# Estimates from a network trained on simulations for possibly hypothetical materials (not first-principles results)

Al3Sr4As3S4 (space group No. 63), (001) facet | ML-r2SCAN+rVV10 | ionization potential (IP) 4.59 eV
amorphous La42Nb25Bi22Si11 oxide | ML-r²SCAN (remark: a learned potential made the glass) | static relative permittivity ε_r 21.9
ScLu3S6 (space group No. 146) | ML-r2SCANh | ε_s 14.8
Rh8Cu24Zn9Hf2Y9 (space group No. 156) | ML-r²SCAN | predicted energy band gap 0.00 eV